Estimated by a model fitted to DFT

When R-3m RbTbSe2(10-14) on P-4m2 InGaSb2(100) [zincblende (110)] is calculated with ML-predicted r2SCAN+rVV10, the work of separation is 0.39 J/m2.
We ran ML-predicted r2SCAN+rVV10 on Cmcm V2B3(111) on R-3m Bi3Se4(0001) and found that its work of separation is 1.53 J/m2.
We ran ML-predicted r2SCAN+rVV10 on P63/mmc Zr2InN(0001) on P4/mmm Sr2Nb5O9(001) and found that its work of separation is 2.62 J/m2.
When P-3m1 PtSe2(0001) on Pna21 MgSiN2(100) is calculated with ML-predicted r2SCAN+rVV10 (remark: this method failed a lab check: work of separation), the work of separation is 0.66 J/m2.
We ran ML-predicted r2SCAN+rVV10 on Fm-3m TbAs(100) on Pa-3 RuSe2(100) (remark: this method failed a lab check: work of separation) and found that its work of separation is 1.17 J/m2.
When HfH2(101)/TiH2(101) is calculated with ML-predicted r2SCAN+rVV10, the work of separation is 2.56 J/m2.
We ran ML-predicted r2SCAN+rVV10 on TmAu(100)/LuRh2(100) and found that its work of separation is 3.56 J/m2.
When MgAu(111)/CoB(001) is calculated with ML-predicted r2SCAN+rVV10, the work of separation is 2.67 J/m2.